Surrogate-model predictions

beta-Si3N4 (space group P63/m), sulfur atom occupying a nitrogen site beside a hafnium atom occupying a silicon site
functional: ML-HSE06
remark: shallow levels aren't counted
distance of the -1/-2 level below the conduction band: 0.46 eV